compound & symmetry & system & theory & conduction-band effective mass [m_0] \\
\hline
Mn$_{9}$As$_{2}$Se$_{6}$ & R$\bar{3}$m & - & ML-r2SCAN+rVV10 & 1.11 \\
Li$_{6}$H$_{7}$BrO$_{3}$ & P2$_{1}$ & - & ML-r2SCAN+rVV10 & 0.64 \\
ScCu$_{2}$YTe$_{4}$ & P3m1 & - & ML-r2SCAN+rVV10 & 0.68 \\
K5Pb3As3 & Pnma & - & ML-r2SCAN+rVV10 & 0.75 \\
RuCs$_{3}$F$_{7}$ & P4/mbm & - & ML-r2SCAN & 31 \\
Ge$_{2}$OF$_{5}$ & C2/m & - & ML-r2SCAN & 0.68 \\
TaAu$_{2}$CuTe$_{4}$ & P$\bar{4}$2c & - & ML-r2SCAN & 0.93 \\
Cs2Ca2BiAs & P4mm & - & ML-r2SCAN+rVV10 & 0.246 \\
perovskite ScGdO$_{3}$ & - & carriers: electrons & ML-HSE06 with spin-orbit coupling where it matters & 4.4 \\
CdZnSe$_{2}$ & Pc & - & ML-r2SCAN+rVV10 & 0.121 \\
Fe$_{2}$Tl$_{2}$Cl$_{7}$ & Cm & - & ML-r2SCAN+U+rVV10 & 23.3 \\
ScVAs$_{2}$O$_{12}$S & Cc & - & ML-r2SCAN & 5.6 \\
C10H20N2NiSb4 & R3m & - & ML-r2SCAN+rVV10 & 1.65 \\
Rh$_{3}$PtAg$_{3}$O$_{8}$ & C2/m & - & ML-r2SCAN & 0.77 \\
BeNa$_{2}$Te$_{2}$ & Ibam & - & ML-r2SCAN & 0.62 \\
ZnCdSi2P4 & P1 & - & ML-r2SCAN & 0.42 \\
AcYRb$_{2}$S$_{4}$ & P2/m & - & ML-r2SCAN+rVV10 & 0.62 \\
Ge$_{3}$MoS$_{8}$ & P2$_{1}$3 & - & ML-r2SCAN+rVV10 & 5.1 \\
Hf$_{2}$Sr$_{15}$Rb$_{7}$I$_{7}$O$_{47}$ & R$\bar{3}$ & - & ML-r2SCAN & 0.69 \\
Fe$_{3}$AcSr$_{2}$O$_{8}$ & Pm & - & ML-r2SCAN+U & 5.5 \\
CuNaF$_{4}$ & P2$_{1}$/c & - & ML-r2SCAN & 4.5 \\
Al$_{2}$InBiSe$_{6}$ & C2/c & - & ML-r2SCAN+rVV10 & 0.50 \\
ZrTmCsSe$_{4}$ & P$\bar{1}$ & - & ML-r2SCAN+rVV10 & 0.87 \\
Ti$_{2}$PoO$_{6}$ & C2/m & - & ML-r2SCAN & 1.36 \\